Estimated by a model fitted to DFT

- gallium nitride, nitrogen–tantalum defect pair (N$_\text{i}$–Ta$_\text{Ga}$): surrogate DFT-HSE06 (remark: shallow levels aren't counted) transition level above valence band (+2/+1) 1.16 eV
- ferroelectric orthorhombic hafnium oxide, selenium–boron defect pair (Se$_\text{O}$–B$_\text{Hf}$): surrogate DFT-HSE06 (remark: shallow levels aren't counted) transition level above valence band (+7/+5) 0.48 eV
- beta-gallium oxide, vacancy–scandium defect pair (V$_\text{Ga}$–Sc$_\text{Ga}$): ML-DFT-HSE06 (remark: shallow levels aren't counted) transition level above valence band (-2/-3) 2.09 eV
- 3C-silicon carbide (space group F$\bar{4}$3m, cubic), oxygen–aluminum defect pair (O$_\text{i}$–Al$_\text{Si}$): ML-estimated DFT-HSE06 (remark: shallow levels aren't counted) transition level above valence band (0/-1) 1.29 eV